Estimates, from a fitted model

Columns: ML-estimated electron affinity χ [electron volts]; ML-estimated bulk modulus [GPa]; ML-estimated polycrystalline shear modulus [GPa]
Tm3Mg3As5 is 3.28 62 41
Zn0.9Mg0.1S (zinc magnesium sulfide) is 3.68 75 31
Li9N0.49S3.51 is 1.55 42.3 34
orthorhombic Sb2SnCH5Cl3 [Amm2] is 3.66 13.0 6.3
C2CsN3 is 0.76 18.0 6.3
K3GaAs2 is 1.63 20.4 10
Ti0.06Ge0.94H6CI3N [Pm-3m] is 4.20 11.0 5.8
GeH5N2SnBr3 [Pm-3m] is 3.42 13.5 7.6
PF3 is 1.84 5.1 3.7
Cs2AgBiBr3.4I2.6 is 3.67 21.3 8
Rb3InAs2 (rubidium indium arsenide) is 1.72 18.2 9
NbTeH6C2Br5 is 4.20 10.8 6.1
Bi0.5As1.5Se2.73S0.27 is 4.27 28.9 15
Cd3GaP3 is 3.96 64 29
Ho2Ag2HgS5 (holmium silver mercury sulfide) is 4.06 62 23
CH6NGeCl3 is 2.88 10.4 5.2
Eu2S3 is 3.82 81 34
CdCu1.8Ag0.2GeSe4 is 4.68 63 23
Cu2TaH4SiS3N is 3.47 43.9 26
Ba2ErBr4F19 is 4.02 18.1 9
Rb6LiZnSb3 (rubidium lithium zinc antimonide) is 1.64 15.6 7.0
cubic LiCs2Sb (lithium cesium antimonide) [Fm-3m] is 1.34 13.4 5.9
Be3As2 (beryllium arsenide) is 3.24 83 55
K2CuSe2 (potassium copper selenide) is 2.06 24.6 12
CH6NPdIn3 is 3.58 34.1 18
In2FeHgS5 is 4.57 53 21
NaSr2AlC4N8 is 1.13 62 27
orthorhombic Li0.5Ba0.5Ge1.8Ga0.2N3 [Cmc21] is 2.56 131 79
AgIrS4Sn [Imma] is 4.65 85 31
CsK2P (cesium potassium phosphide) is 0.87 17.7 7.3
CH5P2SnBr3 is 3.54 10.7 5.6
Zn0.7Be0.3Se (zinc beryllium selenide) is 3.39 72 34